Surrogate-model predictions

Calculations on Cl on C's site next to Te on C's site in 3C-SiC with ML-estimated HSE06 yield a binding energy (positive if they attract) (Fermi level at mid-gap) of -1.58 eV.
With ML-estimated HSE06, we obtain for a Cr interstitial beside a missing O atom in hexagonal La2O3 a binding energy, neutral complex from neutral partners of 0.78 eV.
With ML-estimated HSE06, we obtain for Lu on Hf's site next to interstitial O in monoclinic HfO2 a pair binding energy (Lu_Hf(-1) + O_i(-2) → Lu_Hf–O_i(-3)) of -0.13 eV.
Calculations on Sc on the Ga site paired with a Ga vacancy in the -1 charge state in GaSb (zinc-blende) with surrogate r2SCAN yield an energy barrier for diffusion (excluding formation) of 1.69 eV.
Calculations on the -1 state of P in interstitial configuration in InGaZnO4 (P2/m) (ordered crystalline) with estimated r2SCAN yield a migration barrier of 0.96 eV.
With surrogate HSE06, we obtain for substitutional chlorine on the oxygen sublattice paired with an extra, interstitial iron atom in α-Al2O3 (R-3c) an energy lowering upon pairing, Cl_O(+1) + Fe_i(0) → Cl_O–Fe_i(+1) of 0.35 eV.
Calculations on an extra, interstitial oxygen atom beside a fluorine interstitial in wurtzite GaN (P63mc) with surrogate HSE06 yield a binding energy of the -3 complex of -0.23 eV.
Calculations on interstitial Al diffusion in ZrO2 (P21/c) (monoclinic, charge +1) with ML-HSE06 yield an activation energy for migration of 2.49 eV.